Surrogate-model predictions for materials that may not exist (not calculations).

ML-r²SCAN run on Ru5Ga in Cmmm finished: C66 = 160 GPa
ML-r²SCAN run on Zr3Ni4P4 in Immm, #71 finished: C66 = 102 GPa
ML-r²SCAN run on Ba18Sr17CaZr3Al in Cm, #8 finished: C66 = 9 GPa
ML-r²SCAN run on Be18Nb15Co4Sn3Ge8 in I4/mcm, #140 finished: C66 = 110 GPa
ML-r²SCAN run on Ti8In4Sn2Mo3W3 in P4/mmm, #123 finished: C66 = 71 GPa
ML-r2SCAN+rVV10 run on Sr2ZnSb4 in P-4m2, #115 finished: C66 = 31 GPa
ML-r²SCAN run on Mn2Fe12Ni5Pt5 in Cm, #8 finished: C66 = 96 GPa
ML-r2SCAN+rVV10 run on Li12La4CrTe5S in P2_1/m, #11 finished: C66 = 31 GPa
ML-r²SCAN run on Ag4MoPd4Rh3 in I4mm, #107 finished: C66 = 45 GPa
ML-r²SCAN run on Cu9Al2Ge in P2/c, #13 finished: C66 = 77 GPa
ML-r²SCAN run on Ba2Sc2CuTe2Pd2 in C2/m, #12 finished: C66 = 25 GPa
ML-r²SCAN run on Sr3Ac2TiO11 in Cmmm, #65 finished: C66 = 39 GPa
ML-r²SCAN run on TiNb2Mn3 in P4/mmm, #123 finished: C66 = 63 GPa
ML-r²SCAN run on HfCoGa2 in Cmmm, #65 finished: C66 = 85 GPa
ML-r²SCAN run on Ta4AgAuN2 in Amm2, #38 finished: C66 = 95 GPa
ML-r²SCAN run on Cr2C in P2_1/m, #11 finished: C66 = 123 GPa
ML-r²SCAN run on MgCoPd2 in P4/mmm, #123 finished: C66 = 55 GPa
ML-r2SCAN+rVV10 run on Sc3Ga4Pd8Au3 in P2/m, #10 finished: C66 = 57 GPa
ML-r2SCAN+rVV10 run on La6GeP2Se3 in C2/m, #12 finished: C66 = 32 GPa
ML-r²SCAN run on ZrCoGa2 in P4/mmm finished: C66 = 82 GPa
ML-r²SCAN run on Y2V2Ge2N in I4/mmm, #139 finished: C66 = 96 GPa
ML-r²SCAN run on Mg2InSb3Pd15 in P4/mmm finished: C66 = 70 GPa
ML-r²SCAN run on Hf2ReB2 in P4/mbm, #127 finished: C66 = 189 GPa
ML-r²SCAN run on NdIrSi3 in I4mm finished: C66 = 68 GPa